Estimates, from a fitted model

# ML-estimated band gap energy [electron volts]; ML-estimated bulk modulus [GPa]; ML-estimated static dielectric constant; ML-estimated shear modulus [GPa]; ML-estimated Debye temperature [K]
Co$_{0.2}$Ga$_{1.8}$S$_3$ | 2.7, 48.3, 9, 25, 310
Y$_4$Nb$_6$Ni$_3$Te$_2$O$_{30}$ | 2.9, 148, 18, 69, 468
Co$_{0.88}$Zn$_{0.12}$O | 2.9, 176, 15, 65, 488
Na$_2$MnGe$_2$Se$_{5.52}$S$_{0.48}$ (I4/mcm, tetragonal) | 2.0, 26.2, 10, 12, 188
BaAuTeI | 2.1, 26.2, 12, 11, 121
Nb$_{0.1}$V$_{0.9}$O | 0.14, 187, 15, 100, 592
PrP2SrO8 (I41/amd) | 7.0, 92, 10, 45, 439
Ba$_3$Sc$_2$O$_6$ | 4.0, 101, 21, 47, 360